Surrogate-model predictions

## 4H-SiC in P63mc, B on Si's site next to Bi on C's site
ML-hybrid DFT (HSE06) results
pair binding energy (positive if bound) for neutral pair from neutral constituents: 4.49 eV